Surrogate-model predictions

Task: estimate the surrogate r²SCAN+rVV10 result for ZrOS(110) grown on Cu3NbSe4(110).
Answer: work of separation (WoS) 0.9 J/m^2

Task: estimate the surrogate r²SCAN+rVV10 result for RuAl(110) bonded to Y2SiO5(−111) (X2 oxyorthosilicate type) (remark: this method failed a lab check: a work of adhesion's change between two substrates).
Answer: interfacial cleavage energy 1.22 J/m^2

Task: estimate the surrogate r²SCAN+rVV10 result for R-3m NaRhO2(0001) on I-42d CuInS2(101).
Answer: work of separation (WoS) 0.77 J/m^2

Q: What does surrogate r²SCAN+rVV10 give for MgB7(010) grown on LaScO3(100)?
A: The work of separation (WoS) is 1.99 J/m^2.

Task: estimate the surrogate r²SCAN+rVV10 result for bcc W(110) grown on LiNbO2(0001) (remark: this method failed a lab check: work of separation).
Answer: work of separation (WoS) 0.88 J/m^2

Q: What does surrogate r²SCAN+rVV10 give for Ni(001) on KBr(001) (rock salt structure) (remark: this method failed a lab check: a work of adhesion's change between two substrates)?
A: The interfacial cleavage energy is 0.53 J/m^2.

Q: What does surrogate r²SCAN+rVV10 give for P63/mmc Hf2S(0001) on R-3c TeO3(10-11) (remark: this method failed a lab check: work of separation)?
A: The work of separation (WoS) is 8.71 J/m^2.

Task: estimate the surrogate r²SCAN+rVV10 result for Sr2ZnN2(001) grown on RbTmS2(0001).
Answer: work of separation (WoS) 0.24 J/m^2